KMo3O2La2 in P2_1/m | ML-PBEsol | shear elastic modulus: 31.5 GPa
In3Hg3Te8P2Au4 (0 0 1) surface in I4/m | ML-r2SCAN | E_vac − E_F: 4.97 eV
monolayer PbI2 on Ir(111) | ML-r2SCAN+rVV10 | unrelaxed work of separation W_sep: 0.45 J/m²
tetragonal Ca4Sb2O(001)/trigonal CaCd2Sb2(0001) | ML-r2SCAN+rVV10 with HSE06 band edges | valence-band offset (film minus the substrate): -0.56 eV
W(110) deposited on MgO(001) (rock salt type) | ML-r2SCAN+rVV10 with HSE06 band edges | n-type Schottky barrier: 3.28 eV
amorphous Ti53Si29Sc18 oxide | ML-r2SCAN+rVV10 (remark: a learned potential made the glass) | density: 3.37 g/cm3
bilayer ZrO2 | ML-r2SCAN+rVV10 (remark: this method failed a lab check) | work of adhesion: 0.399 J/m²
MgPd2Au2 in C2/m | ML-r2SCAN | shear elastic modulus: 42.7 GPa
C18H17ClO2S in P-1 | ML-r2SCAN+rVV10 | ΔE_f: -0.11 eV/atom
amorphous Hf0.57Ge0.27Zn0.16O1.84 | ML-r2SCAN+rVV10 (remark: a learned potential made the glass) | density: 7.58 g/cm3
KAgZrS3 in Cmcm | ML-HSE06 | predicted bandgap energy: 1.63 eV
SnSi23 in P3m1 | ML-r2SCAN | ΔE_f: 0.05 eV/atom
Y3IrGa3 (1 3 0) surface in Cmcm | ML-r2SCAN | E_vac − E_F: 3.61 eV
SrAg2GeSe4 in I222 | ML-r2SCAN | low-frequency dielectric constant: 14.6
ZnTe/Si0.28125Ge0.71875 on Si(001) | ML-HSE06 + SOC (remark: this method failed a lab check) | valence-band offset (first layer minus the second layer): -0.03 eV
Sr2AlWO6 in I4/mmm | ML-r2SCAN+U | bulk modulus: 184 GPa
NiV2Se5 in Cmcm | ML-r2SCAN+rVV10 | plasma energy ħω_p: 1.06 eV
SnGeO4 in I41md, Sb on Sn's site | ML-r2SCAN with HSE06 band edges (remark: further charges may be stable) | (+/0) level relative to the valence band maximum: 3.04 eV
Sr2Au3Al in Pmm2 | ML-HSE06 | predicted bandgap energy: 0.00 eV
Y5Al2Sb (1 0 0) surface in I4/mcm | ML-PBEsol | surface energy γ: 1.11 J/m²
ZnIn2TeS3 (1 0 0) surface in P2/m | ML-r2SCAN+rVV10 | surface energy γ: 0.35 J/m²
RhPtAl2 in P4/mmm | ML-r2SCAN | bulk modulus: 210 GPa
Li2Mo3S4 in R-3 | ML-r2SCAN | CBM effective mass: 1.81 mₑ
ordered Rb0.5K0.5MgP in P4mm, paired K-on-Mg and Mg-on-K antisites, charge: 0 | ML-r2SCAN+rVV10 | formation energy of a close antisite pair: 2.01 eV
rhombohedral LaCuO2(01-12) on β-Ag2MoO4(111), coincidence cell 2 | ML-r2SCAN+rVV10 (remark: this method failed a lab check) | interfacial work of separation: 1.17 J/m²
amorphous Ga61As6Te33 | ML-r2SCAN (remark: a learned potential made the glass) | low-frequency dielectric constant: 19.2
MgSe in Fm-3m, migration of the selenium vacancy, ion charge: -2, path: the easiest | ML-HSE06 on a learned potential's paths | activation energy for migration: 1.50 eV
TlIn3Te5 in R32 | ML-HSE06 | predicted bandgap energy: 1.67 eV
Na2ScCuBi2S6 in P-3m1, carriers: electrons | ML-HSE06 with spin-orbit coupling where it matters, over all directions | CBM effective mass: 0.49 mₑ
ordered Cs0.5Na0.5InO2 in R-3m, magnesium on the indium site | ML-DD-RSH-CAM (remark: further charges may be stable) | acceptor ionization energy (0/−): 2.00 eV
PtZn/a-HfO2 stack, with 4.5 interfacial O atoms per nm² | ML-r2SCAN (remark: a learned potential made the glass; this method failed a lab check) | gate electrode EWF: 5.19 eV
Fr2TiN2 in P6_3/mmc, neutral nitrogen vacancy, N-rich | ML-PBEsol | ΔE_f: 2.73 eV